Predictions of a model fitted to DFT for materials that may not exist

Br solute in Cu at 500 K by ML-DFT-r2SCAN => segregation free energy at grain boundaries (ΔF_seg) -1.15 eV
amorphous Si52Zr23Al19Co6 oxide by ML-r²SCAN+rVV10 (remark: a learned potential made the glass) => formation energy -3.10 eV atom⁻¹
non-crystalline (Y2O3)0.352(SiO2)0.438(Al2O3)0.211 by ML-r²SCAN with HSE06's shift (remark: a learned potential made the glass; this method failed a lab check) => estimated Tauc band gap 6.07 eV
Mg(10-11)/Cu2ZnGeS4(001) by ML-r²SCAN+rVV10 with HSE06 band edges (remark: this method failed a lab check) => φBn 0.58 eV
monolayer BiOI on HfTe2 by ML-r²SCAN+rVV10 => unrelaxed interfacial cleavage energy 0.21 J/m2
C13H16O2 [P-1] by ML-DFT-r2SCAN => modulus of rigidity 5.0 GPa
Y6WO12(11-20) with a ZnSnAs2(101) overlayer by ML-r²SCAN+rVV10 with HSE06 band edges => VBM of ZnSnAs2 relative to Y6WO12 2.28 eV
CdSe(0001)–Hf2Au interface by ML-r²SCAN with HSE06 band edges (remark: this method failed a lab check) => φBn -0.48 eV
Zn3Al2S6 [C2] by ML-DFT-HSE06 => estimated VBM–CBM gap 3.84 eV
MgZrRuRh [P4mm] by ML-DFT-r2SCAN => resistivity ρ at 300 K 7.7 micro-ohm cm
In7GaO12 [C2/c] by ML-r²SCANh => ε∞ 4.09
BL RbTc2O4F7 by ML-r²SCAN+rVV10 (remark: this method failed a lab check) => W_sep 0.281 J/m2
Ag2BaSnS4(010) with a RbDyS2(0001) overlayer by ML-r²SCAN+rVV10 with HSE06 band edges (remark: 4f levels left out) => VBM of RbDyS2 relative to Ag2BaSnS4 1.13 eV
Ca2Si2Sb3P [C2], point defect H_{i} by an ML model of the study of a defect (r²SCAN, against HSE06's band edges) (remark: further charges may be stable) => ΔHf of the defect at EF = E_VBM + Eg/2 in its most favorable growth limit 1.20 eV
LiTl2CrF6 [Fm-3m] by ML-r²SCAN+U => average electron effective mass 1.53 mₑ
Sc2Tl3CuIr2O16 [Cmmm] by ML-DFT-r2SCAN => ωp 1.17 eV